Learned estimates of DFT results for known or invented materials.

Compound, Space group, System, Theory, Remark, Result
LaHfIn5Co4Bi5, "C2/m, #12", -, ML-r²SCAN, -, bulk elastic modulus 69 GPa
In0.375Ga0.625As0.1875Sb0.8125/In0.375Al0.625As0.5Sb0.5 heterostructure grown on GaAs0.375Sb0.625(001), -, -, ML-HSE06 + SOC, this method failed a lab check, barrier height for holes going from the first layer to the second layer 0.59 eV
CaAgScS3, P21/m, -, ML-r2SCAN+rVV10, -, bulk elastic modulus 63 GPa
Mg9Cu4, I4/mmm, (102) surface, ML-r²SCAN, -, electron work function 3.76 eV
La0.5Bi0.5InO3/PbZr0.75Sn0.25O3 on LaIn0.5Lu0.5O3(001), -, -, an ML model of a dielectric-dependent hybrid + SOC, this method failed a lab check, barrier height for holes going from the first layer to the second layer -0.10 eV
CaSnF6, "R-3, #148", "V_F, in the growth that favours it most", ML-r2SCAN with HSE06 band edges, further charges may be stable, E_form (E_F at midgap) 0.49 eV
V3O, "R-3c, #167", (10-11) face, ML-r²SCAN, -, surface energy σ 2.30 J/m²
Sr3CoFeO5, "Cm, #8", -, ML-r2SCAN+U, -, hole effective mass m_h* 4.0 mₑ
CrHfSbO6, "P-31c, #163", (10-12) face, ML-r2SCAN+U, -, valence band maximum below the vacuum level 6.04 eV
TiC(100)/1L BiOCl junction, -, -, ML-r2SCAN+rVV10 with HSE06 band edges, this method failed a lab check, n-type SBH -0.08 eV
a-(Si0.6Ti0.4)O2, -, -, ML-HSE06, a learned potential made the glass, estimated bandgap with tail states 4.63 eV
FeTa2Au, I4/mmm, (100) surface, ML-r²SCAN, -, surface energy σ 2.23 J/m²
Sr in Rh at 400 K, -, -, ML-r²SCAN, -, free energy of grain boundary segregation -1.86 eV
Sr, "I4/mmm, #139", dilute La solute, ML-r²SCAN, -, solution enthalpy referenced to the pure solute element 0.63 eV
CdLa2Se4, "P-3m1, #164", -, ML-HSE06+D3, -, estimated band gap E_g 2.37 eV
Mn2In2Cu12Ni7Ag3, "C2, #5", -, ML-r²SCAN, -, G 53 GPa
InAs/Al0.9375Ga0.0625As0.375Sb0.625 heterostructure grown on InP(001), -, -, ML-HSE06 + SOC, this method failed a lab check, barrier height for electrons going from the first layer to the second layer 1.11 eV
Zn4NiC6, "R-3c, #167", "(01-12) face, from the bulk band edges", ML-r2SCAN+U, -, valence band maximum below the vacuum level 4.34 eV
CuAu(101) on VSi2(0001), -, -, ML-r2SCAN+rVV10, this method failed a lab check, interfacial work of separation 2.75 J/m²
Sr2TaNbGa2O10, C2/c, -, ML-HSE06, -, clamped-ion dielectric permittivity ε(∞) 3.76
a-Si-P-B-O (cation ratio Si:P:B = 71:19:10), -, -, ML-r2SCAN+rVV10, a learned potential made the glass, density 2.24 g/cc
Sc, "Im-3m, #229", dilute Nb solute, ML-r²SCAN, -, solution enthalpy referenced to the pure solute element 0.67 eV
TcIrSi3, "Pbcn, #60", temperature: 300, ML-r²SCAN, -, "κ_L (avg., isotopically pure, 300 K, r2SCAN-BTE) 3.7 W/m·K"
Co2(SbO4)F, "P21/m, #11", at 300 K, ML-r2SCAN+U, -, lattice thermal conductivity κ_pure of isotopically pure material 6.7 W/m·K